Machine-learning estimates, not calculations

[ML-predicted r2SCAN+rVV10] Cu2SnTe3(010) [Imm2] deposited on HfTe2(0001) [P-3m1]: work of separation = 0.2 J/m²
[ML-predicted r2SCAN+rVV10] TiN(100) [Fm-3m] deposited on ThCl4(001) [I41/amd] (remark: this method failed a lab check: work of separation): work of separation = 0.7 J/m²
[ML-predicted r2SCAN+rVV10] Ti2GaN(0001) [P63/mmc] deposited on LaCd(110) [Pm-3m]: work of separation = 2.8 J/m²
[ML-predicted r2SCAN+rVV10] HfTe3(001) [P21/m] deposited on AuSn(0001) [P63/mmc]: work of separation = 0.8 J/m²
[ML-predicted r2SCAN+rVV10] I4/mcm CoSn2(100) on 4H SiC(0001)B (remark: this method failed a lab check: work of separation): work of separation = 2.4 J/m²
[ML-predicted r2SCAN+rVV10] Pm-3m YbPd(111) on R-3m BaSiF6(11-20) (remark: this method failed a lab check: work of separation): work of separation = 0.7 J/m²
[ML-predicted r2SCAN+rVV10] CsAuCl3(001) [I4/mmm] deposited on GeAsSe(001) [Pnna]: work of separation = 0.2 J/m²
[ML-predicted r2SCAN+rVV10] ZrTe(11-20) [P-6m2] deposited on Cu2GeTe3(010) [Imm2]: work of separation = 1 J/m²
[ML-predicted r2SCAN+rVV10] Ru(0001) deposited on VSi2(0001) (remark: this method has passed no lab check, and failed one on pairs that react): work of separation = 5.4 J/m²
[ML-predicted r2SCAN+rVV10] LiH(100) [Fm-3m] deposited on SnO(001) [P4/nmm]: work of separation = 0.2 J/m²
[ML-predicted r2SCAN+rVV10] Pnna BiNbO4(010) on R-3m Ba3As2O8(0001): work of separation = 0.7 J/m²
[ML-predicted r2SCAN+rVV10] V3Sb(110) [Pm-3n] deposited on OsSi(100) [P213] (remark: this method failed a lab check: work of separation): work of separation = 5.6 J/m²